Estimates, from a fitted model

For each compound: ML-estimated forbidden gap [eV]; ML-estimated highest zone-centre phonon frequency [cm⁻¹]
Mg4Sb3: 0.73 249
Ba5.76Mg0.24ZrZn6S14: 2.73 393
SrCdGe0.75Si0.25S4: 3.26 485
PNi2AgSe4 (Pmn21): 0.88 415
Ca3Tm4O9: 5.74 679
Ba2Si3As: 0.97 441
ZnIn2Se3.16Te0.84: 1.71 220
Ba0.01ScZr0.6Mn0.4N2: 1.30 673